Formula  Symmetry  Case  Method  Remark  Transition level above valence band (+1/0) [eV]
HgCd7Te8  F-43m  S on Cd's site  ML-HSE06  further charges may be stable  0.3
NaYP2O7  No. 11  interstitial Na (Na_i)  ML-DD-RSH-CAM  further charges may be stable  8.5
Ag2CdSnS4  I-42m  Sr on Ag's site  ML-r2SCAN+rVV10 with HSE06 band edges  further charges may be stable  1.3
Te3MoAu3S  No. 215  Mo-on-Au antisite defect (MoAu)  ML-HSE06  further charges may be stable  0.4
AuAlS2  No. 122  S-on-Al antisite defect (SAl)  ML-HSE06  further charges may be stable  0.4
Ba4AcAsS4  No. 87  S monovacancy (VS)  ML-r2SCAN with HSE06 band edges  further charges may be stable  1.5
Ca3Ga3N5  No. 2  Al substituting for Ga (AlGa)  ML-r2SCAN with HSE06 band edges  further charges may be stable  0.1
ScGaON  Pca21  C on N's site  ML-r2SCAN with HSE06 band edges  further charges may be stable  0.3
BaZrO3  No. 140  Dy substituting for Ba (DyBa)  ML-HSE06  further charges may be stable; 4f levels left out  4.7
SmBi2AsS3  No. 70  Li interstitial (Li_i)  ML-r2SCAN+rVV10 with HSE06 band edges  further charges may be stable; 4f levels left out  0.7
Ba4LaPr3Ta3NbO20  No. 2  O monovacancy (VO)  ML-DD-RSH-CAM  further charges may be stable; 4f levels left out  5.1
Y3Ga5O12  No. 230  I substituting for O (IO)  ML-HSE06  further charges may be stable  4.9
Ca2HoMg2AgS6  R32  S on Ca's site  ML-HSE06  further charges may be stable; 4f levels left out  0.4
BiAlIr2S6  P21/m  Si on Al's site  ML-HSE06  further charges may be stable  1.6
AlAs  No. 186  As-on-Al antisite defect (AsAl)  ML-DD-RSH-CAM  further charges may be stable  1.1
orthorhombic As2O5  -  Mn substituting for As (MnAs)  ML-HSE06  further charges may be stable  0.8
ZrSn3O8  No. 71  Zr monovacancy (VZr)  ML-r2SCAN with HSE06 band edges  further charges may be stable  1.3
LaAlTe3  No. 9  Te-on-La antisite defect (TeLa)  ML-DD-RSH-CAM  further charges may be stable  0.5
Y2WO6  No. 150  Zr substituting for Y (ZrY)  ML-r2SCAN with HSE06 band edges  further charges may be stable  3.9
WSe2  No. 194  Se-on-W antisite defect (SeW)  ML-r2SCAN+rVV10 with HSE06 band edges  further charges may be stable  0.1
antifluorite K2Te  -  I substituting for Te (ITe)  ML-r2SCAN+rVV10 with HSE06 band edges  further charges may be stable  2.8
Li4Ge  No. 198  H interstitial (H_i)  ML-r2SCAN with HSE06 band edges  further charges may be stable  0.2
Zn2GeSiP4  No. 82  Fe substituting for Zn (FeZn)  ML-r2SCAN with HSE06 band edges  further charges may be stable  0.3
Cu3NbS4  No. 215  Au substituting for S (AuS)  ML-HSE06  further charges may be stable  0.9
LiPtAsS2  No. 4  Zn substituting for Li (ZnLi)  ML-r2SCAN+rVV10 with HSE06 band edges  further charges may be stable  1.8
Ba3HfSe5  No. 12  H interstitial (H_i)  ML-DD-RSH-CAM  further charges may be stable  1.7
MgHgCd2S4  No. 121  Eu substituting for Hg (EuHg)  ML-r2SCAN+rVV10 with HSE06 band edges  further charges may be stable  0.8
Cu2MgSnS4  No. 121  Sn-on-Mg antisite defect (SnMg)  ML-r2SCAN with HSE06 band edges  further charges may be stable  0.8
K6H4O  No. 167  Pr substituting for K (PrK)  ML-DD-RSH-CAM  further charges may be stable; 4f levels left out  4.6
Na8Ge3S7O7  No. 162  F substituting for O (FO)  ML-HSE06  further charges may be stable  1.5
AgCoSe2  No. 166  Se-on-Ag antisite defect (SeAg)  ML-r2SCAN with HSE06 band edges  further charges may be stable  0.5
CdZn4Se4S  No. 44  In substituting for Cd (InCd)  ML-r2SCAN with HSE06 band edges  further charges may be stable  2.2